Neural-network predictions.

Compound & Space group & Functional & Effective mass of electrons [m_0] \\
\hline
ZnAl2GeSe6 & P2 & ML-r2SCAN+rVV10 & 0.5 \\
AgInOF$_{2}$ & Cmcm & ML-r²SCAN & 0.4 \\